Surrogate-model predictions

ML-predicted r2SCAN+rVV10 run on Fm-3m GdSb(100) on I4/mcm Nb5Si3(100) finished: work of separation per unit area = 2.6 J/m²